Machine-learning estimates, not calculations

{"formula": "zinc blende SiGe", "sg": "F-43m, No. 216", "case": "F substituting for Si complexed with the H interstitial (F_Si–Hᵢ), ordered alloy", "xc": "ML-estimated hybrid DFT (HSE06)", "remark": "shallow levels aren't counted", "acceptor level (0/−) above E_v [eV]": 0.97}
{"formula": "beta-Ga2O3", "sg": "C2/m", "case": "N on O's site next to interstitial Cr", "xc": "ML-hybrid DFT (HSE06)", "remark": "shallow levels aren't counted", "transition level (4+/2+) above E_v [eV]": 0.8}